Properties predicted by machine learning for possibly hypothetical materials (not simulated directly):

Calculations on the interface of KTaₓNb₁₋ₓO₃ (x = 0.25) with KNbO₃ on KTaO₃(001) with an ML model of a dielectric-dependent hybrid + SOC (remark: this method failed a lab check) yield a VBM of the first layer relative to the second layer of -0.05 eV.
With ML-r²SCAN+rVV10, we obtain for As₄₄S₅₆ glass (remark: a learned potential made the glass) a mass density of 3.20 g/cm^3.